Neural-network predictions for possibly hypothetical materials

We ran ML-r2SCAN on amorphous Se-Ge-Te (33 at.% Ge and 22 at.% Te, balance Se) (remark: a learned potential made the glass) and found that its static k value is 12.7.

We ran ML-r2SCAN on amorphous Te70Ta22Si8 oxide (remark: a learned potential made the glass) and found that its static k value is 20.4.

We ran ML-r2SCAN on amorphous zinc aluminum tin oxide (Al/(Zn+Al+Sn) = 0.19, Sn/(Zn+Al+Sn) = 0.18) (remark: a learned potential made the glass) and found that its static k value is 12.6.

We ran ML-r2SCAN on amorphous S-Sb-As-Se (29 at.% Sb, 21 at.% As and 15 at.% Se, balance S) (remark: a learned potential made the glass) and found that its static k value is 18.7.

When amorphous Se-Si-Sb (30 at.% Si and 6 at.% Sb, balance Se) is calculated with ML-r2SCAN (remark: a learned potential made the glass), the static k value is 7.09.

We ran ML-r2SCAN on amorphous LuAlSiON (37.64 at.% Lu, 5.25 at.% Al, 0.88 at.% Si, 36.55 at.% O and 19.68 at.% N) (remark: a learned potential made the glass) and found that its static k value is 16.9.

We ran ML-r2SCAN on amorphous BHfON (38.5 at.% B, 5.3 at.% Hf, 32 at.% O and 24.2 at.% N) (remark: a learned potential made the glass) and found that its static k value is 6.03.

We ran ML-r2SCAN on amorphous Ge-Te-Se-Sb (22 at.% Te, 20 at.% Se and 18 at.% Sb, balance Ge) (remark: a learned potential made the glass) and found that its static k value is 29.3.

When amorphous Ge48Ga9Te31Se12 is calculated with ML-r2SCAN (remark: a learned potential made the glass), the static k value is 24.1.

When amorphous titanium niobium lanthanum oxide (Nb/(Ti+Nb+La) = 0.33, La/(Ti+Nb+La) = 0.2) is calculated with ML-r2SCAN (remark: a learned potential made the glass), the static k value is 27.3.

When amorphous Ti82Zr18 oxynitride with 62% N is calculated with ML-r2SCAN (remark: a learned potential made the glass), the static k value is 35.6.

When amorphous Mg77Hf16Si7 oxide is calculated with ML-r2SCAN (remark: a learned potential made the glass), the static k value is 11.7.

When amorphous silicon boron phosphorus aluminum oxide (B/(Si+B+P+Al) = 0.31, P/(Si+B+P+Al) = 0.14, Al/(Si+B+P+Al) = 0.05) is calculated with ML-r2SCAN (remark: a learned potential made the glass), the static k value is 3.86.

When amorphous In84Si8W4Sn4 oxide is calculated with ML-r2SCAN (remark: a learned potential made the glass), the static k value is 15.7.

When amorphous tin magnesium oxide (Sn$_{0.78}$Mg$_{0.22}$O$_{1.78}$) is calculated with ML-r2SCAN (remark: a learned potential made the glass), the static k value is 14.0.

When amorphous silicon aluminum zirconium magnesium oxynitride (Si₀.₇₂Al₀.₁₂Zr₀.₁₂Mg₀.₀₄O₁.₂N₀.₄₆₇) is calculated with ML-r2SCAN (remark: a learned potential made the glass), the static k value is 7.36.

When amorphous silicon tantalum barium oxide (Ta/(Si+Ta+Ba) = 0.39, Ba/(Si+Ta+Ba) = 0.05) is calculated with ML-r2SCAN (remark: a learned potential made the glass), the static k value is 8.3.

When amorphous Sn41As29In23Zn7 oxide is calculated with ML-r2SCAN (remark: a learned potential made the glass), the static k value is 13.3.

We ran ML-r2SCAN on amorphous Ge33Ga8Se59 (remark: a learned potential made the glass) and found that its static k value is 13.6.

We ran ML-r2SCAN on amorphous titanium magnesium tellurium oxide (Mg/(Ti+Mg+Te) = 0.3, Te/(Ti+Mg+Te) = 0.09) (remark: a learned potential made the glass) and found that its static k value is 22.8.

When amorphous Se-Pb (24 at.% Pb, balance Se) is calculated with ML-r2SCAN (remark: a learned potential made the glass), the static k value is 20.0.

We ran ML-r2SCAN on amorphous gallium tin strontium oxide (Sn/(Ga+Sn+Sr) = 0.3, Sr/(Ga+Sn+Sr) = 0.23) (remark: a learned potential made the glass) and found that its static k value is 12.6.

When amorphous Ge73Nb25Ti2 oxide is calculated with ML-r2SCAN (remark: a learned potential made the glass), the static k value is 8.2.

When amorphous MgSiON (36.5 at.% Mg, 10.9 at.% Si, 41 at.% O and 11.6 at.% N) is calculated with ML-r2SCAN (remark: a learned potential made the glass), the static k value is 9.6.